# A fitted model's guesses for materials that may not exist

[ML-r2SCAN+rVV10] SbAsS4 in #12: gap to the next-higher conduction band = 1.14 eV
[ML-r2SCAN+rVV10] Sn4Sb3P6S22 in P21/c: gap to the next-higher conduction band = 0.00 eV
[ML-r2SCAN+rVV10] Rb2CeF2Cl4 in #12: gap to the next-higher conduction band = 0.11 eV
[ML-r2SCAN+rVV10] Cs2K3H5 in #12: gap to the next-higher conduction band = 0.48 eV
[ML-r²SCAN] Mg2InSbO6 in #146: gap to the next-higher conduction band = 3.99 eV
[ML-r²SCAN] Tl4O3Br4 in #25: gap to the next-higher conduction band = 1.33 eV
[ML-r²SCAN] PbBe2(TaO4)2 in #14: gap to the next-higher conduction band = 0.01 eV
[ML-r²SCAN] Sr2Be2GeP4O16 in #2: gap to the next-higher conduction band = 0.83 eV
[ML-r2SCAN+rVV10] Tl2Y2ZrTe6 in #12: gap to the next-higher conduction band = 0.14 eV
[ML-r2SCAN+rVV10] K2LiTl3Cl6 in #12: gap to the next-higher conduction band = 0.66 eV
[ML-r²SCAN] C18H26 in #2: gap to the next-higher conduction band = 0.38 eV
[ML-r²SCAN] rubidium tetrafluoroaluminate (RbAlF4) in #59: gap to the next-higher conduction band = 1.84 eV